Values estimated by a neural network for real and hypothetical materials (not first-principles results):

ML-DFT (r2SCAN) predicts that Os3Nb on amorphous HfO2 (remark: a learned potential made the glass; this method failed a lab check) has an effective work function of 4.16 eV. ML-r²SCAN, quasi-harmonic to first order predicts that HfZrAu2 [P1] has a r²SCAN orientation-averaged coefficient of linear thermal expansion at 300 K of 10.1 10⁻⁶/K. ML-DFT (r2SCAN) gives Sc6Si10O29 [P-1] an ε_∞ of 3.09. ML-r²SCAN+rVV10 gives amorphous Ge–As–Te (55 at.% Ge, 18 at.% As and 27 at.% Te) (remark: a learned potential made the glass) a material density of 5.34 g/cm³. ML-HSE06 + spin-orbit coupling predicts that InAlAs (81.25% In)/GaSb, strained to GaSb (001) (remark: this method failed a lab check) has a barrier height for holes going from In0.8125Al0.1875As to GaSb of -0.61 eV. ML-r²SCAN+rVV10 with HSE06 band edges predicts that monolayer WSSe (Se side down) on AuAl2(111) (remark: this method failed a lab check) has an n-type SBH of 0.86 eV. ML-DFT (r2SCAN) predicts that amorphous SiO2/HfO2 with a mixed-oxide dipole layer (75% Ca, 25% Sc) (remark: a learned potential made the glass; this method failed a lab check; the HfO2 is largely crystalline) has a ΔV_th of -0.694 V. ML-DFT (r2SCAN) gives CuSc7B24O48 [P1] a formation energy per atom of -2.79 eV per atom.